Neither calculated nor measured, every value below is a machine-learned model's estimate of what the named method would find. Some random noise has been added.

ML-estimated DFT-HSE06 puts the complex binding energy (neutral pair from neutral constituents, positive means attraction) for the oxygen-tellurium pair (O_P–Te_P) in InP at 0.6 eV.
The value we adopt for the ML-estimated DFT-r2SCAN relaxed work of separation (impurity left on the energetically preferred surface) of AgMg(110) on rutile-structured IrO2(100) with an amount of P equivalent to 0.17 ML trapped beneath the film (remark: not checked against measurements) is 3.1 J/m².
The ML-estimated r²SCAN+rVV10 result for the work of adhesion (energy per area to part the interface into relaxed surfaces, leaving the impurity where the energy is lower) of ζ-Fe2N-structured Mo2C(111) covered first with S at an areal density of 11.2 nm^-2 and then with Re(0001) (remark: this method has passed no lab check, and failed one on pairs that react) is 2.0 J/m².
We consider hydrogen replacing fluorine neighboring the sodium interstitial in cubic CaF₂ (No. 225), for which the ML-estimated DFT-HSE06 E_bind (positive if bound) for neutral pair from neutral constituents is 4.4 eV.
Density functional theory with ML-estimated DFT-r2SCAN puts the dopant segregation energy (positive if the dopant prefers the semiconductor interior to every interface site) for interstitial Li at the buried interface of RhGa-covered Si(111) (remark: an idealized interface) at -1.5 eV.
We consider FeSi-structured RhSi(001) coated with Cu(111), with H at an areal density of 10.3 nm^-2 at the boundary (remark: this method has passed no lab check, and failed one on pairs that react), for which the ML-estimated r²SCAN+rVV10 work of separation is about 1.63 J/m².
With ML-estimated DFT-HSE06, the E_b (positive = bound) for neutral defects for a nearest-neighbor Au_i–Cu_i pair in θ-alumina (#12) is 2.5 eV.
This section concerns Ti-terminated aluminium diboride-structured TiB2(0001) coated with Al3Sc(111), with 13.6 atoms of Cl per square nanometre at the boundary (remark: not checked against measurements), whose relaxed film-substrate work of separation in ML-estimated DFT-r2SCAN is about 0.33 J/m².
The E_b for neutral pair from neutral constituents (> 0 is attractive) obtained with ML-estimated DFT-HSE06 for Ag on Ge's site next to As on Ge's site in zinc-blende SiGe (F-43m, an ordered alloy) is about 0.8 eV.
The binding energy (positive if they attract) (between neutral defects) that ML-estimated DFT-HSE06 assigns to the complex formed by silver at an interstitial site and ruthenium at an interstitial site in zircon-type ZrSiO4 is 0.1 eV.
Here the relaxed separation work (lower of the values for leaving the impurity on the film or on the substrate) for Sn(100)/W-terminated tungsten carbide-structured WC(0001) with 1.4e15 C atoms per square centimetre between film and substrate (remark: not checked against measurements) is given by ML-estimated DFT-r2SCAN as 1.1 J/m².
For the E_bind for neutral pair from neutral constituents (positive = bound) of a complex of nickel in an interstitial position and sulfur in an interstitial position (Niᵢ–Sᵢ) in diamond cubic silicon, ML-estimated DFT-HSE06 yields about 1.40 eV.
Q: What is the ML-estimated DFT-r2SCAN relaxed work of separation (cost per unit area of detaching the film, with the impurity on the more favourable face) for the Ag(001)/rutile-structured SnO2(101) junction incorporating 5.5e14 atoms/cm² of F (remark: not checked against measurements)? A: 1.54 J/m².
The interfacial segregation energy (energy at the preferred interface site, taking the semiconductor interior as zero) obtained with ML-estimated DFT-r2SCAN for O at an interstitial site located at the Ge(001)/YGa boundary (remark: an idealized interface) is -2.97 eV.
Applied to interstitial B bound to a vacancy whose nearest neighbours include four B in germanium (remark: all defects neutral), ML-estimated DFT-HSE06 gives the stepwise interstitial binding energy as 4.1 eV.
The ML-estimated DFT-HSE06 prediction for the E_bind for neutral pair from neutral constituents (energy cost of separating the pair) of vanadium at an interstitial site adjacent to lithium at an interstitial site in rutile TiO2 (P42/mnm) is about 0.2 eV.
